monoclinic Rb₃ScTe₃ (rubidium scandium telluride) (space group C2/m) | ML-r2SCAN | real part of the refractive index: 1.97